Surrogate-model predictions

ML-predicted HSE06 gives Te at a site normally held by N and Mg substituting for Al side by side in wurtzite AlN (P63mc) (remark: shallow levels aren't counted) a transition level below conduction band (+1/0) of 4.15 eV.

ML-predicted HSE06 gives a nearest-neighbor pair of substitutional silicon on the aluminum sublattice and substitutional sodium on the aluminum sublattice in sapphire (Al2O3) (remark: shallow levels aren't counted) a depth of the +2/+1 level below the CBM of 7.77 eV.

estimated HSE06 predicts that a complex of Y substituting for Hf and a V_Hf vacancy in HfO2 (Pca21) (remark: shallow levels aren't counted) has a CBM-referenced depth of ε(-2/-3) of 4.07 eV.

ML-HSE06 gives a H atom at an interstitial site beside Be in place of one Ga atom in cubic GaAs (remark: shallow levels aren't counted) a charge transition level (0/-2) below the conduction band minimum of 0.01 eV.

ML-estimated HSE06 predicts that the Ga_O-Mn_Ti pair in anatase TiO2 (I41/amd) (remark: shallow levels aren't counted) has a +2/0 transition level relative to the CBM (downward) of 0.74 eV.

surrogate HSE06 predicts that B on C's site next to interstitial F in 4H-SiC (remark: shallow levels aren't counted) has a E_C − ε(+1/0) of 2.27 eV.

estimated HSE06 gives Bi on Si's site next to interstitial Li in diamond cubic Si (remark: shallow levels aren't counted) a CBM-referenced depth of ε(+1/0) of 0.2 eV.

ML-HSE06 gives an extra, interstitial Cu atom beside the N vacancy in sinoite (Si2N2O) (remark: shallow levels aren't counted) a transition level below conduction band (0/-1) of 1.58 eV.

estimated HSE06 gives a single Sb atom replacing Sn with Mo at a site normally held by Sn as its nearest neighbour in alpha-SnO (P4/nmm) (remark: shallow levels aren't counted) a depth of the +3/+2 level below the CBM of 0.45 eV.

ML-estimated HSE06 gives the Fe_Ga-Fe_Ga complex in beta-Ga2O3 (C2/m) (remark: shallow levels aren't counted) a charge transition level (0/-1) below the conduction band minimum of 0.35 eV.

ML-predicted HSE06 gives germanium replacing a scandium atom paired with rhenium on the scandium site in cubic Sc2O3 (remark: shallow levels aren't counted) a distance of the 0/-1 level below the conduction band of 1.27 eV.

ML-estimated HSE06 gives Cd in place of one Si atom paired with S on the O site in α-quartz SiO2 (P3221) (remark: shallow levels aren't counted) a charge transition level (-1/-2) below the conduction band minimum of 3.45 eV.

ML-estimated HSE06 gives the N-on-O substitution with a single Y atom replacing Be as its nearest neighbour in wurtzite BeO (remark: shallow levels aren't counted) a 0/-2 thermodynamic level below the CBM of 0.69 eV.

surrogate HSE06 predicts that manganese replacing a silicon atom beside carbon at an oxygen site in HfSiO4 (I41/amd) (remark: shallow levels aren't counted) has a CBM-referenced depth of ε(-4/-5) of 0.02 eV.

ML-predicted HSE06 predicts that the V_Hf-V_Zr complex in HfZrO4 (Pc) (an ordered alloy) (remark: shallow levels aren't counted) has a distance of the -6/-8 level below the conduction band of 3.03 eV.

estimated HSE06 gives a complex of the S-on-As substitution and substitutional Si on the B site at nearest-neighbour separation in cubic BAs (F-43m) (remark: shallow levels aren't counted) a E_C − ε(+2/0) of 0.91 eV.

ML-estimated HSE06 gives the Zn_Si-Zr_Si complex in β-Si3N4 (remark: shallow levels aren't counted) a ε(0/-1) measured down from the conduction band edge of 4.96 eV.

ML-estimated HSE06 gives a nearest-neighbor pair of a F_i interstitial and Mg at a Ca site in cubic CaF2 (remark: shallow levels aren't counted) a +1/0 transition level relative to the CBM (downward) of 8.37 eV.

estimated HSE06 predicts that a complex of aluminum at a tin site and a lithium interstitial in cassiterite (SnO2) (remark: shallow levels aren't counted) has a transition level below conduction band (+1/0) of 2.49 eV.

estimated HSE06 predicts that Lu substituting for In immediately neighbouring Mn at an interstitial site in InGaZnO4 (P2/m) (an ordered alloy) (remark: shallow levels aren't counted) has a transition level below conduction band (+2/+1) of 0.82 eV.

ML-estimated HSE06 predicts that a nearest-neighbor pair of a manganese interstitial and an As_In substitution in bixbyite In2O3 (Ia-3) (remark: shallow levels aren't counted) has a CBM-referenced depth of ε(+4/+3) of 1.63 eV.

estimated HSE06 predicts that Ti substituting for W beside N substituting for S in tungstenite (WS2) (P63/mmc) (remark: shallow levels aren't counted) has a E_C − ε(-2/-3) of 0.1 eV.

ML-HSE06 predicts that a S atom occupying an O site next to a Cu interstitial in monoclinic ZrO2 (remark: shallow levels aren't counted) has a CBM-referenced depth of ε(+8/+6) of 4.56 eV.